crystal; symmetry; case; functional; remark; acceptor ionization energy (0/−1) [eV]
Ba₂MgO₃; Cmc2₁; lithium atom occupying a magnesium lattice site; ML-r²SCAN with HSE06 band edges; further charges may be stable; 1.10
Ag₂GaInO₄; P3̄m1; silver vacancy; ML-r²SCAN with HSE06 band edges; further charges may be stable; 0.15
Bi₂CuSbO₆; P2₁/c; nitrogen atom occupying an oxygen lattice site; ML-r²SCAN with HSE06 band edges; further charges may be stable; 0.76
La₂AgGaSe₅; Cmc2₁; zirconium atom occupying a lanthanum lattice site; ML-r²SCAN+rVV10 with HSE06 band edges; further charges may be stable; 1.63
Cs2RbScF6; Fm-3m; F vacancy; ML-DD-RSH-CAM; further charges may be stable; 9.34
CuInSiS₄; I4̄; zinc atom occupying a sulfur lattice site; ML-HSE06 hybrid DFT; further charges may be stable; 2.22
CaSnN2; I-42d; Ca on Sn's site; ML-DD-RSH-CAM; further charges may be stable; 1.21
Ba₃As₂S₆; R3c; arsenic vacancy; ML-DD-RSH-CAM; further charges may be stable; 1.75